Crystal; Symmetry; Theory; Remark; Spin polarization P of the electric current [%]
Cl5 O2 Pu2; Cmmm; ML-r²SCAN+U+rVV10; -; 99
Dy2CoSn4Ge2; I4/mmm; ML-r2SCAN; 4f moments left out; 9
Sc-Hf-Co compound ScHfCo; Cmcm; ML-r2SCAN; -; 18
Y-Gd-Ni compound Y₁₂GdNi₆; Im3̄; ML-r2SCAN; -; -9
Co-Ni-Pd-Pt compound CoNi₂PdPt; C2/m; ML-r²SCAN+rVV10; -; 53
Ta-V-W compound Ta₄VW₅; P4/mmm; ML-r2SCAN; -; 0
Ni-Ga compound Ni₃Ga; P6̄m2; ML-r2SCAN; -; 33
strontium yttrium cobalt oxide (Sr₄YCo₅O₁₅); C2/m; ML-r²SCAN+U; -; 81
Al4 Ge4 La1 Mn1 Ni5; P4/nmm; ML-r2SCAN; -; 20
Zr2Co3RhIn2; Fmm2; ML-r2SCAN; -; 30
CoIr3Pd20Ru2W6; R3; ML-r2SCAN; -; -1
Mn-Ni-Ga compound Mn₃Ni₉Ga₄; P4/mmm; ML-r2SCAN; -; 70
Pt-Mo compound Pt₃Mo; Cmmm; ML-r2SCAN; -; 6
zirconium cobalt germanide (Zr₂Co₃Ge₅); Ibam; ML-r2SCAN; -; 12
V-Ru-Pt compound V₅RuPt₄; P4/mmm; ML-r2SCAN; -; 3
Ra2SrOsO6; I4/m; ML-r2SCAN; -; 100